{"formula": "Hf on SiGe(001)", "xc": "ML-r²SCAN with HSE06 band edges", "remark": "this method failed a lab check", "Schottky barrier to the valence band [eV]": 0.58}
{"formula": "Hf₂Si on top of CdTe(001)", "xc": "ML-r²SCAN with HSE06 band edges", "remark": "this method failed a lab check", "Schottky barrier to the valence band [eV]": 0.84}
{"formula": "Au on GaN(0001)", "xc": "ML-r²SCAN with HSE06 band edges", "remark": "this method failed a lab check", "Schottky barrier to the valence band [eV]": 2.16}
{"formula": "NbNi₃ on top of Ge(110)", "xc": "ML-r²SCAN with HSE06 band edges", "remark": "this method failed a lab check", "Schottky barrier to the valence band [eV]": 0.13}
{"formula": "Be₅Au on top of InGaP₂(001)", "xc": "ML-r²SCAN with HSE06 band edges", "remark": "this method failed a lab check", "Schottky barrier to the valence band [eV]": 1.01}
{"formula": "Au₂Ga on top of InAs(110)", "xc": "ML-r²SCAN with HSE06 band edges", "remark": "this method failed a lab check", "Schottky barrier to the valence band [eV]": 0.52}
{"formula": "Pt₇Cu on top of Ga₂AsP(001)", "xc": "ML-r²SCAN with HSE06 band edges", "remark": "this method failed a lab check", "Schottky barrier to the valence band [eV]": 0.69}
{"formula": "Nb₃In on top of InP(001)", "xc": "ML-r²SCAN with HSE06 band edges", "remark": "this method failed a lab check", "Schottky barrier to the valence band [eV]": 0.99}
{"formula": "Ta₂AlC on top of GaP(001)", "xc": "ML-r²SCAN with HSE06 band edges", "remark": "this method failed a lab check", "Schottky barrier to the valence band [eV]": 1.33}
{"formula": "TaMoN on Si(111)", "xc": "ML-r²SCAN with HSE06 band edges", "remark": "this method failed a lab check", "Schottky barrier to the valence band [eV]": 0.62}
{"formula": "La₅Si₃ on top of SiGe(110)", "xc": "ML-r²SCAN with HSE06 band edges", "remark": "this method failed a lab check", "Schottky barrier to the valence band [eV]": 0.37}
{"formula": "WSi₂ on top of 4H-SiC(0001)", "xc": "ML-r²SCAN with HSE06 band edges", "remark": "this method failed a lab check", "Schottky barrier to the valence band [eV]": 1.57}
{"formula": "W₂B on top of BAs(110)", "xc": "ML-r²SCAN with HSE06 band edges", "remark": "this method failed a lab check", "Schottky barrier to the valence band [eV]": 0.46}
{"formula": "YC₂ on top of Si(001), with segregated Ir", "xc": "ML-r²SCAN with HSE06 band edges", "remark": "this method failed a lab check", "Schottky barrier to the valence band [eV]": 0.71}
{"formula": "AuGa₂ on top of diamond(111)", "xc": "ML-r²SCAN with HSE06 band edges", "remark": "this method failed a lab check", "Schottky barrier to the valence band [eV]": 1.05}
{"formula": "PdH on top of ZnS(001)", "xc": "ML-r²SCAN with HSE06 band edges", "remark": "this method failed a lab check", "Schottky barrier to the valence band [eV]": 1.88}
{"formula": "CaMg₂ on top of ZnO(0001)", "xc": "ML-r²SCAN with HSE06 band edges", "remark": "this method failed a lab check", "Schottky barrier to the valence band [eV]": 2.81}
{"formula": "YPd₃ on top of O-terminated diamond(110)", "xc": "ML-r²SCAN with HSE06 band edges", "remark": "this method failed a lab check", "Schottky barrier to the valence band [eV]": 1.88}
{"formula": "ZrAs on top of 3C-SiC(001)", "xc": "ML-r²SCAN with HSE06 band edges", "remark": "this method failed a lab check", "Schottky barrier to the valence band [eV]": 1.77}
{"formula": "TiZn2 on AlGaN2(000-1)", "xc": "ML-r²SCAN with HSE06 band edges", "remark": "this method failed a lab check", "Schottky barrier to the valence band [eV]": 2.58}
{"formula": "YAu on top of InGaP₂(110)", "xc": "ML-r²SCAN with HSE06 band edges", "remark": "this method failed a lab check", "Schottky barrier to the valence band [eV]": 1.06}
{"formula": "NbNi₃ on top of AlN(101̄0)", "xc": "ML-r²SCAN with HSE06 band edges", "remark": "this method failed a lab check", "Schottky barrier to the valence band [eV]": 2.79}
{"formula": "VB₂ on top of GaP(110)", "xc": "ML-r²SCAN with HSE06 band edges", "remark": "this method failed a lab check", "Schottky barrier to the valence band [eV]": 1.12}
{"formula": "ScAl₃ on top of N-terminated diamond(001)", "xc": "ML-r²SCAN with HSE06 band edges", "remark": "this method failed a lab check", "Schottky barrier to the valence band [eV]": 2.08}
{"formula": "TiN on 3C-SiC(001)", "xc": "ML-r²SCAN with HSE06 band edges", "remark": "this method failed a lab check", "Schottky barrier to the valence band [eV]": 1.73}
{"formula": "Nb₆C₅ on top of Ge(110)", "xc": "ML-r²SCAN with HSE06 band edges", "remark": "this method failed a lab check", "Schottky barrier to the valence band [eV]": 0.16}
{"formula": "TaIr₃ on top of α-Ga₂O₃(112̄0)", "xc": "ML-r²SCAN with HSE06 band edges", "remark": "this method failed a lab check", "Schottky barrier to the valence band [eV]": 3.80}
{"formula": "WN on SiGe(110)", "xc": "ML-r²SCAN with HSE06 band edges", "remark": "this method failed a lab check", "Schottky barrier to the valence band [eV]": 0.40}
{"formula": "Nb₃Ir on top of GaN(0001)", "xc": "ML-r²SCAN with HSE06 band edges", "remark": "this method failed a lab check", "Schottky barrier to the valence band [eV]": 2.47}
{"formula": "NbB on top of ZnSe(001)", "xc": "ML-r²SCAN with HSE06 band edges", "remark": "this method failed a lab check", "Schottky barrier to the valence band [eV]": 1.17}
{"formula": "TiAl₃ on top of InP(001)", "xc": "ML-r²SCAN with HSE06 band edges", "remark": "this method failed a lab check", "Schottky barrier to the valence band [eV]": 1.12}
{"formula": "Mo3Ge on GaN(0001)", "xc": "ML-r²SCAN with HSE06 band edges", "remark": "this method failed a lab check", "Schottky barrier to the valence band [eV]": 2.28}